Estimates for ideal, clean interfaces

compound  functional  remark  work of separation W$_{sep}$ [J m-2]
rock salt-type TiC(110) with a Cr(110) overlayer  surrogate r²SCAN+rVV10  this method has passed no lab check, and failed one on pairs that react  4.75
rhombohedral CuRhO$_2$(10-11) on rock-salt MgO(100)  surrogate r²SCAN+rVV10  -  1
rhombohedral Al$_4$C$_3$(0001) on brownmillerite Ba$_2$In$_2$O$_5$(100)  surrogate r²SCAN+rVV10  -  1.45
hexagonal Ti$_2$AlC(0001) on rhombohedral ZnTiO$_3$(0001)  surrogate r²SCAN+rVV10  this method failed a lab check: work of separation  3.64
cubic TiIr$_3$(100) on half-Heusler ZrCoBi(100)  surrogate r²SCAN+rVV10  this method failed a lab check: work of separation  3.95
rhombohedral KPrO$_2$(10-14) on cubic Lu$_2$O$_3$(100)  surrogate r²SCAN+rVV10  -  1.16
C15 YNi$_2$(100) on hexagonal Ti$_2$InN(0001)  surrogate r²SCAN+rVV10  -  3.81
tetragonal BPO$_4$(100) on orthorhombic BiF$_3$(010)  surrogate r²SCAN+rVV10  -  0.93